Machine-learning estimates, not calculations

Compound	Symmetry	System	Method	Remark	Result
β-Si3N4	-	nearest-neighbor pair of Mn in place of one Si atom and Li at a Si site	surrogate HSE06	-	binding energy (positive if they attract) (Li_Si(-1) + Mn_Si(0) → Li_Si–Mn_Si(-1)) 1.33 eV
C	Fd-3m	extra Ni atom between lattice sites adjacent to the Lu_C substitutional defect	ML-estimated HSE06	-	binding energy (positive if they attract) (Lu_C(0) + Ni_i(0) → Lu_C–Ni_i(0)) 2.9 eV
β-Ga2O3	C2/m	Sr occupying one Ga site with a single Ti atom replacing Ga as its nearest neighbour	surrogate HSE06	shallow levels aren't counted	transition level above valence band (0/-1) 4.17 eV
alpha-quartz GeO2	P3121	interstitial H next to interstitial vanadium (V, which isn't a vacancy)	ML-predicted HSE	-	complex binding energy (energy cost of separating the pair) for H_i (q = +1) + vanadium_i (q = +2) -> (H_i–vanadium_i) (q = +3) -1.09 eV
4H-SiC	P63mc	Cl on the Si sublattice immediately neighbouring one As atom in place of a host Si atom	ML-estimated HSE06	-	energy released by the reaction As_Si(+1) + Cl_Si(0) → As_Si–Cl_Si(+1) 0.38 eV
BAs	-	Ni interstitial carrying total charge +2, zinc-blende	ML-predicted r2SCAN	-	migration barrier 1.72 eV
cubic ZnTe	-	Mo-on-Zn substitution paired with substitutional Cl on the Te site at nearest-neighbour distance	ML-estimated HSE06	-	neutral binding energy 1.22 eV
CuAu-I ordered InGaAs2	P-4m2	Nb at a site normally held by Ga immediately neighbouring Zr at a site normally held by Ga, an ordered alloy	ML-predicted HSE06	-	Fermi-level-dependent binding energy at the conduction band's bottom 0.14 eV
bixbyite In2O3	Ia-3	single O interstitial directly beside a single In vacancy	ML-estimated HSE06	-	reaction energy gain for v_In(0) + O_i(+1) → v_In–O_i(+1) 2 eV
rock-salt MgO	-	Sc_Mg substitution paired with substitutional Te on the O sublattice	estimated HSE06	shallow levels aren't counted	transition level above valence band (+3/+2) 0.85 eV
zinc-blende GaAs	-	Li at an interstitial site next to substitutional Se on the As site	ML-predicted HSE06	shallow levels aren't counted	depth of the +2/0 level below the CBM 0.15 eV
wurtzite GaN	-	Be on Ga's site next to Ni on Ga's site	ML-HSE06	-	pair binding energy for a Fermi level at the conduction band's bottom -0.41 eV
wurtzite AlN	-	complex of substitutional Sn on the Al site and the O-on-N substitution at nearest-neighbour separation	estimated HSE06	shallow levels aren't counted	+2/0 ionization level above the VBM 3.08 eV
bulk 2H-MoS2	-	first-neighbour pair formed by Ti substituting for Mo and Mg occupying one Mo site	surrogate HSE06	shallow levels aren't counted	E(-2/-3) − E_VBM 1.19 eV
cubic Y2O3	-	interstitial fluorine beside lithium substituting for yttrium	ML-predicted HSE06	shallow levels aren't counted	ε(-2/-3) above the valence band maximum 2.21 eV
wurtzite ZnO	P63mc	N on O's site next to interstitial N	ML-predicted HSE06	shallow levels aren't counted	0/-1 thermodynamic level (from VBM) 2.49 eV
α-quartz SiO2	-	one Cu atom in an interstitial position adjacent to Mg substituting for Si	ML-HSE06	shallow levels aren't counted	+1/0 charge-state transition energy above the VBM 2.43 eV
wurtzite BeO	-	Nb at a site normally held by Be and Si occupying one Be site side by side	surrogate HSE06	-	stabilization energy of the pair in Nb_Be(+2) + Si_Be(+2) → Nb_Be–Si_Be(+4) -2.38 eV
HfZrO4	Pc	Al occupying one Zr site adjacent to Sr substituting for Zr, an ordered alloy	ML-estimated HSE06	-	binding energy (positive if they attract) (Fermi level at the conduction band's bottom) 0.09 eV
m-ZrO2	-	nearest-neighbour configuration of C on the Zr sublattice and the La-on-Zr substitution	surrogate HSE06	-	pair binding energy at total charge 0 1.33 eV
monoclinic HfO2	P21/c	substitutional P on the Hf sublattice paired with a H atom at an interstitial site	ML-estimated HSE06	-	energy lowering upon pairing, P_Hf(+1) + H_i(+1) → P_Hf–H_i(+2) 0.51 eV
α-Al2O3	R-3c	single N interstitial immediately neighbouring substitutional C on the O site	surrogate HSE06	shallow levels aren't counted	-1/-3 level below the conduction band minimum 2.55 eV
SiGe, ordered as zinc blende (the real alloy is random)	-	single Ta atom replacing Si and the Si monovacancy side by side	surrogate HSE06	shallow levels aren't counted	energy of the -2/-3 transition above the valence band top 1.07 eV
anatase (TiO2)	-	first-neighbour pair formed by F at a site normally held by O and one C atom in place of a host O atom	estimated HSE06	-	pair binding energy for a Fermi level at the host's own trapped hole's level -0.64 eV
germanium	-	C on Ge's site next to Te on Ge's site	ML-estimated HSE06	-	neutral-state association energy 0.42 eV
HfSiO4	-	interstitial Mn atoms carrying total charge +2, zircon-type	estimated r2SCAN	-	kinetic barrier to long-range diffusion 0.41 eV
diamond cubic elemental silicon	Fd-3m	interstitial chromium complexed with interstitial vanadium	ML-HSE06 hybrid DFT	-	binding energy of the complex ((Cr_i-vanadium_i)^{2+} formed from Cr_i^{+} + vanadium_i^{+}, positive means attraction) 0.33 eV
bixbyite Sc2O3	-	As_O-V_O pair [+3]	ML-r2SCAN	-	migration barrier 2.23 eV
cubic InP	F-43m	C-on-In substitution adjacent to Mo at a site normally held by In	ML-estimated HSE06	shallow levels aren't counted	ε(+3/+2) − E_V 0.24 eV
Cu2O	Pn-3m	F on O's site next to Sr on Cu's site	ML-predicted HSE06	shallow levels aren't counted	thermodynamic charge transition level (+1/0) from the valence band 0.28 eV
ZnSe	-	La on the Zn site paired with a Zn vacancy in charge state -1, zinc-blende	ML-estimated r2SCAN	-	diffusion barrier 1.82 eV
rutile SnO2	P42/mnm	Ba on Sn's site next to interstitial Fe	ML-predicted HSE06	shallow levels aren't counted	energy of the +1/0 transition below the conduction band bottom 1.24 eV